Properties predicted by machine learning (not first-principles results):

Q: What does ML-r²SCAN give for La₄SmGdO₉ (P1, no. 1)?
A: The volume is 17.3 Å³ per atom.